Estimated by a model fitted to DFT

At the estimated HSE06 level, the Sn(Ge)–As(Ge) complex in rutile GeO2 (P42/mnm, #136) (remark: shallow levels aren't counted) shows a transition level (-/+) below E_c of 0.12 eV.
According to ML-estimated HSE06, the Pd(Si)–B(Si) complex in 4H-SiC (P63mc, #186) (remark: shallow levels aren't counted) has a double acceptor level (2-/-) below E_c of 1.53 eV.
According to estimated HSE06, the F(i)–Zr(Al) complex in zinc-blende AlAs (F-43m, #216) (remark: shallow levels aren't counted) has a transition level (0/2+) below E_c of 1.93 eV.
At the ML-HSE06 level, the H(i)–Ba(Zr) complex in monoclinic ZrO2 (P21/c, #14) (remark: shallow levels aren't counted) shows a double donor level (+/2+) below E_c of 4.69 eV.
At the ML-predicted HSE06 level, P on Si's site next to interstitial Fe in α-quartz SiO2 (P3221) (remark: shallow levels aren't counted) shows a donor level (0/+) below E_c of 2.31 eV.
According to ML-predicted HSE06, the Mo(W)–Hf(W) complex in 2H-WSe2 (remark: shallow levels aren't counted) has a double acceptor level (2-/-) below E_c of 0.84 eV.
At the ML-HSE06 level, the H(i)–Sc(Si) complex in zircon-type HfSiO4 (remark: shallow levels aren't counted) shows a double donor level (+/2+) below E_c of 7.14 eV.
According to ML-HSE06, Sr on Si's site next to interstitial O in β-Si3N4 (P63/m) (remark: shallow levels aren't counted) has an acceptor level (-/0) below E_c of 4.02 eV.
According to surrogate HSE06, the Si(Hf)–Sc(Hf) complex in monoclinic HfO2 (remark: shallow levels aren't counted) has a double donor level (+/2+) below E_c of 5.43 eV.
At the ML-estimated HSE06 level, the Zr(Cd)–Hf(Cd) complex in sphalerite-type CdTe (remark: shallow levels aren't counted) shows a transition level (2+/4+) below E_c of 0.69 eV.
At the ML-estimated HSE06 level, the Se(N)–C(Si) complex in sinoite (Si2N2O) (remark: shallow levels aren't counted) shows a transition level (-/+) below E_c of 2.52 eV.
At the ML-HSE06 level, the C(i)–In(Mg) complex in cubic MgO (Fm-3m, #225) (remark: shallow levels aren't counted) shows a triple donor level (2+/3+) below E_c of 4.6 eV.